Estimates for ideal, clean interfaces

Within ML-r2SCAN+rVV10, Be (0001) [P63/mmc] on FeB (210) [Pnma] is found to have a work of separation W_sep of 3.62 J/m2.

Au (110) [Fm-3m] on OsAl2 (001) [I4/mmm] was studied in ML-r2SCAN+rVV10 (remark: this method failed a lab check: work of separation), where its work of separation W_sep equals 3.18 J/m2.

Mo (110) [Im-3m] on AlTaO4 (010) [Pbcn] was studied in ML-r2SCAN+rVV10 (remark: this method failed a lab check: work of separation), where its work of separation W_sep equals 1.93 J/m2.

I-42d SiO2(001) on I4/mmm Ca2ZnN2(001) was studied in ML-r2SCAN+rVV10, where its work of separation W_sep equals 2.74 J/m2.

F-43m ZnS(110) on Pmmm KAuO2(001) was studied in ML-r2SCAN+rVV10, where its work of separation W_sep equals 0.24 J/m2.

Within ML-r2SCAN+rVV10, TiAl3 (001) [I4/mmm] on Pr (0001) [P63/mmc] is found to have a work of separation W_sep of 2.57 J/m2.

Ti5Al2C3 (0001) [R-3m] on LaH2 (111) [Fm-3m] was studied in ML-r2SCAN+rVV10, where its work of separation W_sep equals 2.05 J/m2.

Within ML-r2SCAN+rVV10, Ir3Ge7 (100) [Im-3m] on RuAl (100) [Pm-3m] is found to have a work of separation W_sep of 4.79 J/m2.

the Hf (0001)/NiSi (011) interface was studied in ML-r2SCAN+rVV10 (remark: this method has passed no lab check, and failed one on pairs that react), where its work of separation W_sep equals 4.25 J/m2.

Co (100) [Fm-3m] on V5Si3 (110) [I4/mcm] was studied in ML-r2SCAN+rVV10, where its work of separation W_sep equals 4.85 J/m2.

Lu (10-10) [P63/mmc] on Ti (0001) [P63/mmc] was studied in ML-r2SCAN+rVV10, where its work of separation W_sep equals 3.36 J/m2.

TaGe2 (10-10) [P6222] on NbIr (101) [P4/mmm] was studied in ML-r2SCAN+rVV10, where its work of separation W_sep equals 3.67 J/m2.

Li2Te (111) [Fm-3m] on GaP (111)A [F-43m] was studied in ML-r2SCAN+rVV10, where its work of separation W_sep equals 0.62 J/m2.

SiO2 (10-10) [P3221] on AlSb (110) [F-43m] was studied in ML-r2SCAN+rVV10, where its work of separation W_sep equals 1.79 J/m2.

Ac (100) [Fm-3m] on Co2MnSi (111) [Fm-3m] was studied in ML-r2SCAN+rVV10, where its work of separation W_sep equals 3.18 J/m2.

Within ML-r2SCAN+rVV10, Co (100) [Fm-3m] on Al (100) [Fm-3m] is found to have a work of separation W_sep of 4.28 J/m2.

Within ML-r2SCAN+rVV10, V (110) [Im-3m] on MgCl2 (0001) [P-3m1] (remark: this method failed a lab check: work of separation) is found to have a work of separation W_sep of 0.2 J/m2.

TaP (001) [I41md] on Ni (110) [Fm-3m] was studied in ML-r2SCAN+rVV10, where its work of separation W_sep equals 4.87 J/m2.

Within ML-r2SCAN+rVV10, Cmc21 BaMgF4(010) on Fm-3m NaCl(100) is found to have a work of separation W_sep of 0.52 J/m2.

Within ML-r2SCAN+rVV10, Mn3Ga (001) [I4/mmm] on SrWO4 (001) [I41/a] (remark: this method failed a lab check: work of separation) is found to have a work of separation W_sep of 1.16 J/m2.

BP (110) [F-43m] on KO (010) [Cmce] was studied in ML-r2SCAN+rVV10, where its work of separation W_sep equals 0.47 J/m2.

TiSi (110) [Pnma] on WO3 (001) [P4/nmm] was studied in ML-r2SCAN+rVV10 (remark: this method failed a lab check: work of separation), where its work of separation W_sep equals 1.6 J/m2.

P63/mmc TaS2(0001) on Cmcm ScGe(001) was studied in ML-r2SCAN+rVV10, where its work of separation W_sep equals 1.42 J/m2.

Mg (10-10) [P63/mmc] on Na (110) [Im-3m] was studied in ML-r2SCAN+rVV10, where its work of separation W_sep equals 0.78 J/m2.